Output of a DFT surrogate (not calculations):

ML-DFT (r2SCAN) run on Au (gold), dilute limit of Ru doping finished: heat of solution with respect to the pure elemental solute = 1.4 eV